Estimated by a model fitted to DFT

Crystal	Symmetry	Case	Functional	Result
4H-silicon carbide	P6<sub>3</sub>mc, #186	Sn replacing C paired with Lu replacing C	estimated HSE06	binding energy ((Lu<sub>C</sub>–Sn<sub>C</sub>)<sup>3+</sup> from Lu<sub>C</sub><sup>2+</sup> + Sn<sub>C</sub><sup>+</sup>, positive = bound) 0.84 eV
wurtzite gallium nitride	P6<sub>3</sub>mc, #186	interstitial Li atom paired with Hf replacing Ga	ML-predicted HSE06	binding energy ((Hf<sub>Ga</sub>–Li<sub>i</sub>)<sup>2+</sup> from Hf<sub>Ga</sub><sup>+</sup> + Li<sub>i</sub><sup>+</sup>, positive = bound) -0.39 eV
rutile titanium dioxide	P4<sub>2</sub>/mnm, #136	Sn replacing Ti paired with Ge replacing Ti	ML-estimated HSE06	binding energy ((Ge<sub>Ti</sub>–Sn<sub>Ti</sub>)<sup>0</sup> from Ge<sub>Ti</sub><sup>0</sup> + Sn<sub>Ti</sub><sup>0</sup>, positive = bound) -0.09 eV
monoclinic hafnium oxide	P2<sub>1</sub>/c, #14	interstitial Ni atom paired with N replacing O	ML-HSE06	binding energy ((N<sub>O</sub>–Ni<sub>i</sub>)<sup>0</sup> from N<sub>O</sub><sup>-</sup> + Ni<sub>i</sub><sup>+</sup>, positive = bound) 0.69 eV
hexagonal boron nitride	-	Sc replacing B paired with O replacing N	surrogate HSE06	binding energy (E<sub>F</sub> at the CBM, positive = bound) 2.98 eV
wurtzite zinc oxide	P6<sub>3</sub>mc, #186	vacancy on the O sublattice paired with Sb replacing Zn	ML-HSE06	binding energy (E<sub>F</sub> at midgap, positive = bound) -0.02 eV
rutile tin dioxide	P4<sub>2</sub>/mnm, #136	interstitial Cu atom paired with Nb replacing Sn	estimated HSE06	binding energy (E<sub>F</sub> at the VBM, positive = bound) -0.77 eV
InGaZnO4	P2/m	Ge on In's site next to Si on In's site, an ordered alloy	ML-predicted HSE06	binding energy ((Ge<sub>In</sub>–Si<sub>In</sub>)<sup>2+</sup> from Ge<sub>In</sub><sup>+</sup> + Si<sub>In</sub><sup>+</sup>, positive = bound) -0.15 eV
β-Si3N4	P63/m	Sn on Si's site next to Y on Si's site	ML-HSE06	binding energy ((Sn<sub>Si</sub>–Y<sub>Si</sub>)<sup>+</sup> from Sn<sub>Si</sub><sup>0</sup> + Y<sub>Si</sub><sup>+</sup>, positive = bound) 0.2 eV
hexagonal lanthanum oxide	-	interstitial Cu atom paired with an interstitial Cu atom	surrogate HSE06	binding energy ((Cu<sub>i</sub>–Cu<sub>i</sub>)<sup>2-</sup> from Cu<sub>i</sub><sup>-</sup> + Cu<sub>i</sub><sup>-</sup>, positive = bound) 0.39 eV
cubic zinc sulfide	-	interstitial F atom paired with I replacing S	surrogate HSE06	binding energy ((I<sub>S</sub>–F<sub>i</sub>)<sup>0</sup> from I<sub>S</sub><sup>+</sup> + F<sub>i</sub><sup>-</sup>, positive = bound) 0.75 eV
wurtzite aluminum nitride	P6<sub>3</sub>mc, #186	interstitial Li atom paired with Fe replacing Al	estimated HSE06	binding energy (E<sub>F</sub> at the VBM, positive = bound) -0.27 eV